Estimates for ideal, clean interfaces

## α-Pt₂Si (112)/body-centered tetragonal In (001) stack
surrogate r2SCAN+rVV10 results
work of separation (WoS): 2.3 J/m2

## cubic ScPtSb (110)/cubic ScAuSn (110) stack
surrogate r2SCAN+rVV10 results
work of separation (WoS): 3.3 J/m2

## orthorhombic NbB (001)/orthorhombic Mg₂SiO₄ (100) stack
surrogate r2SCAN+rVV10 results
remark: this method failed a lab check: work of separation
work of separation (WoS): 1.6 J/m2

## pyrite-type PdAs₂ (110)/bcc Na (110) stack
surrogate r2SCAN+rVV10 results
work of separation (WoS): 1.3 J/m2